Learned estimates of DFT results (not calculations)

[ML-DFT (r2SCAN)] NiAgAu in P4/nmm: phonon-limited resistivity at 300 K = 5.5 μΩ cm
[ML-PBEsol + spin-orbit coupling] Nd6Ti3Tl2S10 (neodymium titanium thallium sulfide) in R-3m, no. 166: phonon-limited resistivity at 300 K = 126 μΩ cm